I41/amd Mg2NF (001) on a P42/nmc ZrO2 (001) substrate by ML-r2SCAN+rVV10 (remark: this method failed a lab check) → work of interfacial separation 1.22 J m-2
Na3K2ReO6 in C2/m by ML-DFT (r2SCAN) → estimated bandgap 2.74 eV